Surrogate-model predictions

{"formula": "wurtzite GaN", "sg": "P63mc", "case": "Lu on Ga's site next to interstitial H", "xc": "surrogate DFT-HSE06", "complex binding energy for Lu_Ga[0] + H_i[+] → (Lu_Ga–H_i)[+] (> 0 is attractive) [eV]": 0.52}